Estimates for ideal, clean interfaces

According to ML-estimated r2SCAN+rVV10, cubic BeS (110) deposited on orthorhombic LaYO3 (001) has a work of separation of 1.69 J/m².

According to ML-estimated r2SCAN+rVV10, tetragonal Hf3Te2 (001) deposited on orthorhombic CaCl2 (010) (remark: this method failed a lab check: work of separation) has a work of separation of 0.16 J/m².

According to ML-estimated r2SCAN+rVV10, hexagonal WC (10-10) deposited on tetragonal ZnGeAs2 (100) (remark: this method failed a lab check: work of separation) has a work of separation of 1.61 J/m².

At the ML-estimated r2SCAN+rVV10 level, cubic HfW2 (100) deposited on scheelite-type SrZnF4 (001) (remark: this method failed a lab check: work of separation) shows a work of separation of 1.98 J/m².

At the ML-estimated r2SCAN+rVV10 level, tetragonal NbP (001) deposited on trigonal La2O3 (0001) (remark: this method failed a lab check: work of separation) shows a work of separation of 2.2 J/m².

According to ML-estimated r2SCAN+rVV10, cubic InP (110) deposited on tetragonal CuInSe2 (101) has a work of separation of 0.73 J/m².

According to ML-estimated r2SCAN+rVV10, antiperovskite Ti3InN (100) deposited on bcc V (110) has a work of separation of 4.49 J/m².

According to ML-estimated r2SCAN+rVV10, tetragonal InGaAs2 (001) [zincblende (100)] deposited on triclinic Nb2Se9 (001) has a work of separation of 0.65 J/m².

According to ML-estimated r2SCAN+rVV10, CsCl-type PrCd (100) deposited on cubic AgSbF6 (110) (remark: this method failed a lab check: work of separation) has a work of separation of 4.95 J/m².

According to ML-estimated r2SCAN+rVV10, L21 Co2FeAl (110) deposited on cubic ScF3 (110) (remark: this method failed a lab check: work of separation) has a work of separation of 0.66 J/m².

At the ML-estimated r2SCAN+rVV10 level, Fd-3m MgCu2(111) on R-3m B13C2(0001) shows a work of separation of 3.32 J/m².

According to ML-estimated r2SCAN+rVV10, cubic LaSn3 (110) deposited on trigonal BeF2 (10-11) (remark: this method failed a lab check: work of separation) has a work of separation of 1.02 J/m².

At the ML-estimated r2SCAN+rVV10 level, hexagonal InN (10-10) deposited on monoclinic ZnWO4 (110) shows a work of separation of 2.25 J/m².

According to ML-estimated r2SCAN+rVV10, P63/mmc NiSb(10-10) on I-42m Cu2ZnGeS4(001) (remark: this method failed a lab check: work of separation) has a work of separation of 0.64 J/m².

According to ML-estimated r2SCAN+rVV10, Pm-3m Ni3Si(111) on Fd-3m SrPd2(111) has a work of separation of 2.35 J/m².

According to ML-estimated r2SCAN+rVV10, rock-salt HoN (100) deposited on orthorhombic Ba2ZnBi2 (011) has a work of separation of 0.71 J/m².